Learned estimates of DFT results for known or invented materials.

Calculations on In0.6875Ga0.3125As0.1875Sb0.8125/AlSb on GaSb(001) with ML-HSE06 + SOC (remark: this method failed a lab check) yield a hole barrier from the first layer into the second of 0.5 eV.
With ML-HSE06 + SOC, we obtain for Ge/AlP on Al0.375Ga0.625As0.75P0.25(110) (remark: this method failed a lab check) a hole barrier from the first layer into the second of 1.7 eV.
Calculations on GaSb/Zn0.5625Mg0.4375Te on Zn0.125Cd0.875Se(001) with ML-HSE06 + SOC (remark: this method failed a lab check) yield a hole barrier from the first layer into the second of 1.1 eV.
With ML-HSE06 + SOC, we obtain for the In₀.₅Ga₀.₅As/In₀.₅₆₂₅Al₀.₄₃₇₅As interface, strained to GaAs (001) (remark: this method failed a lab check) a hole barrier from the first layer into the second of 0.2 eV.
With ML-HSE06 + SOC, we obtain for the In₀.₁₂₅Ga₀.₈₇₅As₀.₈₇₅P₀.₁₂₅/GaAs₀.₃₁₂₅P₀.₆₈₇₅ interface, strained to GaP (001) (remark: this method failed a lab check) a hole barrier from the first layer into the second of 0.4 eV.
Calculations on MgS0.9375Te0.0625/GaAs0.75P0.25 on GaAs(001) with ML-HSE06 + SOC (remark: this method failed a lab check) yield a hole barrier from the first layer into the second of -1.7 eV.
Calculations on the GaAs₀.₇₅P₀.₂₅/In₀.₁₂₅Al₀.₈₇₅P interface, strained to GaP (110) with ML-HSE06 + SOC (remark: this method failed a lab check) yield a hole barrier from the first layer into the second of 1.0 eV.
Calculations on the InP/Hg₀.₆₂₅Zn₀.₃₇₅Se interface, strained to InP (001) with ML-HSE06 + SOC (remark: this method failed a lab check) yield a hole barrier from the first layer into the second of -0.1 eV.
With ML-HSE06 + SOC, we obtain for AlAs0.6875P0.3125/Zn0.1875Cd0.8125S on GaAs(001) (remark: this method failed a lab check) a hole barrier from the first layer into the second of 0.9 eV.
Calculations on the Hg₀.₁₈₇₅Mg₀.₈₁₂₅Se/InAs₀.₂₅P₀.₇₅ interface, strained to InP (001) with ML-HSE06 + SOC (remark: this method failed a lab check) yield a hole barrier from the first layer into the second of -1.0 eV.
With ML-HSE06 + SOC, we obtain for the Si₀.₉₃₇₅Ge₀.₀₆₂₅/In₀.₄₃₇₅Al₀.₀₆₂₅Ga₀.₅P interface, strained to Si₀.₇₅Ge₀.₂₅ (001) (remark: this method failed a lab check) a hole barrier from the first layer into the second of 0.1 eV.
Calculations on the Zn₀.₈₇₅Cd₀.₁₂₅Se/AlP₀.₆₈₇₅Sb₀.₃₁₂₅ interface, strained to GaAs (001) with ML-HSE06 + SOC (remark: this method failed a lab check) yield a hole barrier from the first layer into the second of -0.8 eV.
Calculations on the Si₀.₅₆₂₅Ge₀.₄₃₇₅/Si₀.₃₁₂₅Ge₀.₆₈₇₅ interface, strained to Zn₀.₉₃₇₅Cd₀.₀₆₂₅Se (110) with ML-HSE06 + SOC (remark: this method failed a lab check) yield a hole barrier from the first layer into the second of -0.2 eV.
With ML-HSE06 + SOC, we obtain for the Cd₀.₃₇₅Mg₀.₆₂₅Te/Hg₀.₃₇₅Cd₀.₆₂₅Te interface, strained to CdTe (110) (remark: this method failed a lab check) a hole barrier from the first layer into the second of -0.6 eV.
With ML-HSE06 + SOC, we obtain for the GaAs₀.₃₁₂₅Sb₀.₆₈₇₅/In₀.₆₂₅Al₀.₁₈₇₅Ga₀.₁₈₇₅As interface, strained to In₀.₆₂₅Al₀.₃₇₅As (001) (remark: this method failed a lab check) a hole barrier from the first layer into the second of 0.6 eV.
With ML-HSE06 + SOC, we obtain for the Hg₀.₃₁₂₅Mg₀.₆₈₇₅S/In₀.₅Al₀.₅As interface, strained to InP (001) (remark: this method failed a lab check) a hole barrier from the first layer into the second of -1.3 eV.
Calculations on the Si₀.₈₄₃₇₅Ge₀.₁₅₆₂₅/Ge interface, strained to Ge (001) with ML-HSE06 + SOC (remark: this method failed a lab check) yield a hole barrier from the first layer into the second of -0.4 eV.
With ML-HSE06 + SOC, we obtain for In0.3125Ga0.6875As/In0.375Al0.3125Ga0.3125As on InP(110) (remark: this method failed a lab check) a hole barrier from the first layer into the second of 0.2 eV.
With ML-HSE06 + SOC, we obtain for the ZnS₀.₀₆₂₅Se₀.₉₃₇₅/Zn₀.₇₅Mg₀.₂₅Te interface, strained to GaAs (110) (remark: this method failed a lab check) a hole barrier from the first layer into the second of -1.2 eV.
With ML-HSE06 + SOC, we obtain for the Al₀.₈₇₅Ga₀.₁₂₅Sb/Al₀.₆₂₅Ga₀.₃₇₅Sb interface, strained to InP (001) (remark: this method failed a lab check) a hole barrier from the first layer into the second of -0.1 eV.
Calculations on the Al₀.₀₆₂₅Ga₀.₉₃₇₅As₀.₆₂₅P₀.₃₇₅/Al₀.₁₈₇₅Ga₀.₈₁₂₅As interface, strained to Al₀.₃₁₂₅Ga₀.₆₈₇₅P (110) with ML-HSE06 + SOC (remark: this method failed a lab check) yield a hole barrier from the first layer into the second of -0.2 eV.
With ML-HSE06 + SOC, we obtain for the GaAs₀.₇₅P₀.₂₅/In₀.₃₁₂₅Al₀.₆₈₇₅As interface, strained to InP (001) (remark: this method failed a lab check) a hole barrier from the first layer into the second of 0.4 eV.
Calculations on the Si₀.₂₁₈₇₅Ge₀.₇₈₁₂₅/Si interface, strained to Si₀.₉₆₈₇₅Sn₀.₀₃₁₂₅ (001) with ML-HSE06 + SOC (remark: this method failed a lab check) yield a hole barrier from the first layer into the second of 0.8 eV.
With ML-HSE06 + SOC, we obtain for In0.5Ga0.5As0.5625P0.4375/In0.0625Al0.375Ga0.5625As on InP(001) (remark: this method failed a lab check) a hole barrier from the first layer into the second of -0.1 eV.